formula  symmetry  system  theory  remark  result
NiBiP  #31  -  ML-hybrid DFT (HSE06)  -  predicted Eg 0.00 eV
La4AuGa  #11  (001) facet  ML-RPBE  -  E_ads(H) from RPBE -0.69 eV
amorphous Si0.92Al0.08O0.22N1.16  -  -  ML-r2SCAN+rVV10  a learned potential made the glass  Young's modulus E 233 GPa
hexagonal WC(10-11) deposited on monoclinic LuNbO4(010)  -  -  ML-r2SCAN+rVV10  this method failed a lab check  work of separation 1.82 J m⁻²
Ba16AuTi6TaO32  #123  -  ML-DFT (r2SCAN)  -  rigidity modulus 57 GPa
InP3 on ZnO(0001)  -  -  ML-r2SCAN with HSE06 band edges  this method failed a lab check  Schottky barrier Φn -0.31 eV
amorphous SrO-SiO2-ZrO2 (19 mol% SiO2 and 8 mol% ZrO2, balance SrO)  -  -  ML-r2SCAN+rVV10  a learned potential made the glass  Young's modulus E 61 GPa
RbNdTiO4  P4/nmm  (201) surface  ML-DFT (r2SCAN)  -  γ_surf 0.83 J m⁻²
CrTiO4(SO4)  #1  temperature: 300  ML-DFT (r2SCAN)  -  isotopically pure average lattice thermal conductivity at 300 K (r2SCAN, BTE) 1.63 W/m·K
NaSbS2  #166  (10-14) facet  ML-r2SCAN+rVV10  -  γ_surf 0.33 J m⁻²
amorphous Te86S10Ga4  -  -  ML-r2SCAN+D3  a learned potential made the glass  formation energy 0.06 eV/atom
Sc4MnCr  #97  (332) facet  ML-DFT (r2SCAN)  -  electron work function 3.28 eV
CrSi2Ir8  Pm  -  ML-DFT (PBEsol)  -  resistivity ρ at 300 K 59 μΩ-cm
amorphous ZrO2-HfO2-BaO-Lu2O3 (32 mol% HfO2, 13.4 mol% BaO and 3.1 mol% Lu2O3, balance ZrO2)  -  -  ML-r2SCAN+rVV10  a learned potential made the glass  Young's modulus E 115 GPa
WB2/GaP(001) contact  -  -  ML-r2SCAN with HSE06 band edges  this method failed a lab check  Schottky barrier Φn 1.06 eV
BePt4S5  #84  aluminum replacing beryllium (Al(Be)), at the allowed chemical potentials that minimize its formation energy  ML-r2SCAN with HSE06 band edges  further charges may be stable  formation energy for EF in the middle of the band gap 0.49 eV
amorphous Al2O3/SiO2-doped MgO (17.6 mol% Al2O3 and 7.1 mol% SiO2)  -  -  ML-hybrid DFT (HSE06)  a learned potential made the glass  predicted Eg including tail states 4.64 eV
YCu2SnTe4  R-3m  (01-18) surface  ML-DFT (r2SCAN)  -  γ_surf 0.25 J m⁻²
Ca2NI  #166  -  ML-r2SCAN+rVV10  -  bulk elastic modulus 58 GPa
NaNbO3  #148  -  ML-DFT (r2SCAN)  -  ε∞ (r2SCAN) 3.73
Ru4Cu  #164  -  ML-DFT (r2SCAN)  -  predicted Eg 0.00 eV
Ta2MoTc2  #65  -  ML-DFT (r2SCAN)  -  bulk elastic modulus 270 GPa
WRh3Ga2  #164  (0001) facet  an ML model of the study of adsorption in HSE06 (starting from r2SCAN's structures)  -  hybrid-DFT (HSE06) adsorption energy for *S -0.86 eV
amorphous SiO2-Al2O3-SrO (18.3 mol% Al2O3 and 8.3 mol% SrO, balance SiO2)  -  -  an ML model of a learned potential  -  mass density 2.50 g cm⁻³
Pnnm CaCl2(110) on R-3m AgScO2(01-12)  -  -  ML-r2SCAN+rVV10 with HSE06 band edges  -  valence band discontinuity ΔEv (positive if higher in CaCl2) -1.51 eV
β-In0.5Al1.5O3/β-In0.25Al0.75GaO3 heterojunction, (001) orientation, at the in-plane lattice constant of β-Ga2O3  -  -  an ML model of a dielectric-dependent hybrid with spin–orbit coupling  this method failed a lab check  valence band discontinuity ΔEv (positive if higher in β-Al1.5In0.5O3) -0.24 eV
hexagonal BaNiO3(10-10) deposited on cubic InP(110), coincidence cell 4  -  -  ML-r2SCAN+rVV10  this method failed a lab check  work of separation 0.64 J m⁻²
TaIn4As2P5  #26  neutral missing phosphorus atom (v(P)), P-rich limit  ML-r2SCAN+rVV10  -  formation enthalpy 2.17 eV
Cs2KInBiAs  #34  -  ML-r2SCAN+rVV10  -  rigidity modulus 7.4 GPa
amorphous In67Ga26Ge7 oxide  -  -  ML-r2SCAN+rVV10  a learned potential made the glass  mass density 6.35 g cm⁻³
LaGeO3Cl  #12  -  ML-r2SCANh  -  heat of formation -2.70 eV/atom
P2/c NiWO4(120) on F-43m AlAs(111)A  -  -  ML-r2SCAN+rVV10  this method failed a lab check  work of separation 1.31 J m⁻²